1. Li2ZrF6 (P-31m), at 300 K: ML-r²SCAN isotopically pure lattice thermal conductivity 4 W/(m K)
2. Mg₈Tl₃HgSb₃O₂₁ (No. 2), T = 300 K: ML-r²SCAN isotopically pure lattice thermal conductivity 3 W/(m K)
3. Y₇NbGa₂Si₈O₃₁ (No. 1): ML-r²SCAN mean lattice thermal conductivity with one isotope of each element at 300 K by the Boltzmann equation in r2SCAN 4 W/(m K)
4. Fr₃Cu₃As₂ (No. 166), temperature: 300: ML-r2SCAN+rVV10 mean lattice thermal conductivity with one isotope of each element at 300 K by the Boltzmann equation in r2SCAN 0.5 W/(m K)
5. Cu₂MnSnTe₄ (No. 82), temperature: 300: ML-r2SCAN+rVV10 mean lattice thermal conductivity with one isotope of each element at 300 K by the Boltzmann equation in r2SCAN 6 W/(m K)
6. TiSiTe₄ (No. 36), T = 300 K: ML-r2SCAN+rVV10 isotopically pure lattice thermal conductivity 4 W/(m K)
7. SrNd₂MnS₅ (No. 140), T = 300 K: ML-r²SCAN isotopically pure lattice thermal conductivity 1.0 W/(m K)
8. Ag2HgSiSeS3 (Cm): ML-r²SCAN mean lattice thermal conductivity with one isotope of each element at 300 K by the Boltzmann equation in r2SCAN 0.4 W/(m K)
9. CoMnAs₄O₁₂ (No. 1), T = 300 K: ML-r2SCAN+U isotopically pure lattice thermal conductivity 2.3 W/(m K)
10. Pr2O2S (P-3m1), at 300 K: ML-r²SCAN isotopically pure lattice thermal conductivity 15 W/(m K)
11. SrPrIO₆ (No. 163): ML-r²SCAN mean lattice thermal conductivity with one isotope of each element at 300 K by the Boltzmann equation in r2SCAN 4 W/(m K)
12. Sr₂Al₂SiO₇ (No. 4): ML-r²SCAN mean lattice thermal conductivity with one isotope of each element at 300 K by the Boltzmann equation in r2SCAN 4 W/(m K)